# Properties predicted by machine learning for real and hypothetical materials (not first-principles results)

ML-r²SCAN+rVV10 run on C10H18AlO5 (space group P-1) finished: hole mass = 11.4 m_e
ML-r²SCAN+rVV10 run on CsNa₂I₃ (space group Immm) finished: hole mass = 1.59 m_e
ML-r²SCAN+rVV10 run on FrYZnSe3 (space group Cmcm) finished: hole mass = 0.71 m_e
ML-r²SCAN run on Li4BeO3 (space group Cc) finished: hole mass = 4.6 m_e